Calculated results with some random noise added

formula; symmetry; case; method; remark; result
corundum (Al2O3); -; complex of substitutional Ge on the Al sublattice and a V_O vacancy; approximate HSE06; "Ge_Al–v_O(-3) can rearrange into a lower defect; Ge_Al–v_O can rearrange into a lower defect; some electrons of Ge_Al(-3) may be the host's own"; binding energy (Fermi level at the conduction band's bottom) 2.89 eV
α-quartz SiO2; -; hydrogen atom at an interstitial site beside a hydrogen atom at an interstitial site; approximate HSE06; H_i–H_i(+2) is lower with its parts further apart; +2/0 level, VBM-referenced 2.6 eV
ferroelectric orthorhombic HfO2; -; N at a site normally held by O paired with H at an interstitial site at nearest-neighbour distance; approximate HSE06; -; ε(+4/+2) − E_V 1.69 eV
bixbyite In2O3; -; F on O's site next to a vacancy of O; approximate HSE06; -; energy gain upon F_O(+1) + v_O(+2) → F_O–v_O(+3) -0.56 eV
4H-SiC; -; nearest-neighbor pair of interstitial H and substitutional Si on the C sublattice; approximate HSE06; -; fixed-charge binding energy for Si_C(0) + H_i(+1) → Si_C–H_i(+1) 0.71 eV
β-Ga2O3; -; complex of beryllium substituting for gallium and a Fe_Ga substitution; approximate HSE06; -; E(+1/0) − E_VBM 0.84 eV
silicon; -; N_Si substitutional defect directly beside the N_Si substitutional defect; approximate HSE06; -; defect-pair binding energy for N_Si(0) + N_Si(0) → N_Si–N_Si(0) 2.91 eV
wurtzite AlN; P63mc; Zn on Al's site next to interstitial H; approximate HSE06; -; fixed-charge binding energy for Zn_Al(-1) + H_i(+1) → Zn_Al–H_i(0) 1.3 eV